Surrogate-model predictions

estimated HSE06 hybrid DFT run on HfO2 (space group P21/c), In migration by the interstitial mechanism, monoclinic, charge +3 finished: migration barrier = 2.37 eV